Formula  Symmetry  Functional  ε2^inter(1 eV)
Zr2WIn  P4/mmm  ML-DFT (r2SCAN)  21.6
CaAg9PtAu  I41/amd  ML-DFT (r2SCAN)  33.0